Surrogate-model predictions

When Ca on Hf's site next to F on O's site in HfO2 (space group Pca21) is calculated with estimated HSE06, the binding energy associated with Ca_Hf(0) + F_O(+1) → Ca_Hf–F_O(+1) is 0.55 eV.
We ran ML-predicted HSE06 on Ru on Si's site next to Sb on Si's site in 3C-SiC and found that its complex binding energy, Ru_Si(+1) + Sb_Si(+1) → Ru_Si–Sb_Si(+2) is -0.35 eV.